Ba2GaNbO6 [Fm-3m] by ML-r2SCAN -> SOC-corrected cohesive energy 5.99 eV atom⁻¹
Al6PtPb2 [P-62m] by ML-r2SCAN -> SOC-corrected cohesive energy 3.48 eV atom⁻¹